{"formula": "Sr7Ni3", "sg": "Pnma", "xc": "ML-r2SCAN meta-GGA", "universal anisotropy index": 0.30}
{"formula": "Na1 O3 Sb1", "sg": "R3̄, no. 148", "xc": "ML-r2SCAN meta-GGA", "universal anisotropy index": 1.98}
{"formula": "Ni2 O24 Sb6 Ti1 V3", "sg": "R3, no. 146", "xc": "ML-r²SCAN+U", "universal anisotropy index": 0.140}
{"formula": "Co1 Mn4 Pd3", "sg": "P4/mmm, no. 123", "xc": "ML-r2SCAN meta-GGA", "universal anisotropy index": 0.91}
{"formula": "Ge15 Mn1 O48 Sr16", "sg": "Fm3̄m, no. 225", "xc": "ML-r2SCAN meta-GGA", "universal anisotropy index": 0.042}
{"formula": "O6 P2 S1", "sg": "P2₁2₁2, no. 18", "xc": "ML-r²SCAN+rVV10", "universal anisotropy index": 3.7}
{"formula": "Dy6AuSb2", "sg": "P-62m", "xc": "ML-r²SCAN+rVV10", "universal anisotropy index": 0.263}
{"formula": "Co7 Mg4 Mo1 Nb1 P8", "sg": "Pm, no. 6", "xc": "ML-r2SCAN meta-GGA", "universal anisotropy index": 0.090}
{"formula": "NdTeSe2", "sg": "Cmcm", "xc": "ML-r2SCAN meta-GGA", "universal anisotropy index": 2.07}
{"formula": "Mg3CuNi3Pt12Au", "sg": "P-3m1", "xc": "ML-r2SCAN meta-GGA", "universal anisotropy index": 0.53}
{"formula": "Ga2 H12 Mo3 N2 Se7", "sg": "P2₁, no. 4", "xc": "ML-r²SCAN+rVV10", "universal anisotropy index": 0.88}
{"formula": "Co1 Ga4 Ir1 Mn2", "sg": "Amm2, no. 38", "xc": "ML-r2SCAN meta-GGA", "universal anisotropy index": 1.68}
{"formula": "Cu1 Ir1 Mn1 S4", "sg": "Imma, no. 74", "xc": "ML-r2SCAN meta-GGA", "universal anisotropy index": 0.152}
{"formula": "Rb2NaTlF6", "sg": "P1", "xc": "ML-r2SCAN meta-GGA", "universal anisotropy index": 0.31}
{"formula": "Mn2 Ni3 Si3", "sg": "Pbam, no. 55", "xc": "ML-r2SCAN meta-GGA", "universal anisotropy index": 0.32}
{"formula": "LaCoSn4", "sg": "I4/mcm", "xc": "ML-r2SCAN meta-GGA", "universal anisotropy index": 0.30}